# Values estimated by a neural network

ML-r²SCAN run on InRhLa [P-62m, No. 189] finished: G = 26.2 GPa
ML-r²SCAN run on Nb2Y12P3S13 [I4/mmm, No. 139] finished: G = 54 GPa
ML-r2SCAN+rVV10 run on Zn16Hg7AuSe16S8 [P1, No. 1] finished: G = 20.4 GPa
ML-r²SCAN run on Mg3Ag2 [I4/mmm] finished: G = 28.9 GPa
ML-r²SCAN run on Ga2Ca9N8 [P213, No. 198] finished: G = 41.2 GPa
ML-r²SCAN run on SnPd5La [P4/mmm, No. 123] finished: G = 38.1 GPa
ML-r²SCAN run on InTaZr8S6N [C2/m, No. 12] finished: G = 64 GPa
ML-r²SCAN run on In5Pd4Ir [Cmmm, No. 65] finished: G = 36.2 GPa